Surrogate-model predictions (not simulated directly).

formula & functional & remark & result \\
\hline
amorphous Al–Pb–Sn–O (19.6 at.% Al, 10.4 at.% Pb, 10 at.% Sn and 59.9 at.% O) & ML-r2SCAN+rVV10 & a learned potential made the glass & gravimetric density 5.66 g/cc \\
VPt$_3$–InP(110) interface & ML-DFT-r2SCAN & - & γ$_{int}$ 0.36 J/m² \\
amorphous Fe42B32Co17Nb9 & ML-DFT-r2SCAN & a learned potential made the glass & gravimetric density 7.47 g/cc \\
amorphous La55Zr26Al14Hf5 oxide & ML-DFT-r2SCAN & a learned potential made the glass & static dielectric constant 23.0 \\